# Neural-network predictions

MnPdAl(112) in P4/mmm | ML-DFT (r2SCAN) | E_surf: 1.52 J/m^2
Fe3InSnS2(11-23) in R-3m | ML-DFT (r2SCAN) | E_surf: 0.76 J/m^2
CaIn2Sb2(010) in Fdd2 | ML-r²SCAN+rVV10 | E_surf: 0.61 J/m^2
Ta24VW7(001) in Fmmm | ML-DFT (r2SCAN) | E_surf: 2.81 J/m^2
Ta5P6 in Cmmm, (010) surface | ML-DFT (r2SCAN) | E_surf: 1.08 J/m^2
Sn4Zn2N(114) in I41/amd | ML-DFT (r2SCAN) | E_surf: 0.49 J/m^2
KCaBi2(118) in I4/mmm | ML-DFT (r2SCAN) | E_surf: 0.35 J/m^2
Sr2BiSnO6 in P21/c, (100) surface | ML-DFT (r2SCAN) | E_surf: 0.82 J/m^2
Pt2Bi5 in C2/c, (010) surface | ML-DFT (r2SCAN) | E_surf: 0.48 J/m^2
IrZn3(110) in Pm-3m | ML-DFT (r2SCAN) | E_surf: 1.34 J/m^2
TlScTe2(01-12) in R-3m | ML-r²SCAN+rVV10 | E_surf: 0.47 J/m^2
Ca3Fe2O6(001) in I4/mmm | ML-r²SCAN+rVV10 | E_surf: 0.99 J/m^2
Al2Ir9Ru2O7(012) in P21/m | ML-DFT (r2SCAN) | E_surf: 1.88 J/m^2
PtTi2(21-30) in P6/mmm | ML-DFT (r2SCAN) | E_surf: 2.17 J/m^2
Cs2InAsTe(031) in Ima2 | ML-r²SCAN+rVV10 | E_surf: 0.28 J/m^2
Co2PtGa(103) in P4/mmm | ML-DFT (r2SCAN) | E_surf: 1.76 J/m^2
RbLiLu2Se2Cl4(010) in P1 | ML-DFT (r2SCAN) | E_surf: 0.21 J/m^2
Y4Ga2N in I4/mmm, (103) surface | ML-r²SCAN+rVV10 | E_surf: 1.28 J/m^2
Zr6Si2O15(010) in Cm | ML-DFT (r2SCAN) | E_surf: 1.54 J/m^2
Sc17InIr6Ru3(0001) in R-3m | ML-DFT (r2SCAN) | E_surf: 1.34 J/m^2
Ho3Ta3Al4B14 in Pca21, (100) surface | ML-DFT (r2SCAN) | E_surf: 2.31 J/m^2
CsReO2(SeO4)·H2O in P21/c, (10-2) surface | ML-DFT (r2SCAN) | E_surf: 0.16 J/m^2
Y8Ge5Bi(102) in P4/mmm | ML-DFT (r2SCAN) | E_surf: 1.09 J/m^2
In5Sb4S(001) in I4/mmm | ML-DFT (r2SCAN) | E_surf: 0.31 J/m^2
LaAu6Cu6(110) in Pca21 | ML-DFT (r2SCAN) | E_surf: 1.10 J/m^2
BaZr2N3(001) in Immm | ML-DFT (r2SCAN) | E_surf: 0.91 J/m^2
Dy2Ru2Sn in Immm, (130) surface | ML-DFT (r2SCAN) | E_surf: 1.33 J/m^2
Ti2N(210) in P4/mmm | ML-DFT (r2SCAN) | E_surf: 2.43 J/m^2
YZr2Si2(100) in P4/mbm | ML-DFT (r2SCAN) | E_surf: 1.74 J/m^2
In5As4P(001) in I4/m | ML-r²SCAN+rVV10 | E_surf: 0.61 J/m^2
SnBa3Ru4O14(10-11) in R-3m | ML-DFT (r2SCAN) | E_surf: 0.94 J/m^2
Ca3PC(111) in Cmcm | ML-r²SCAN+rVV10 | E_surf: 0.70 J/m^2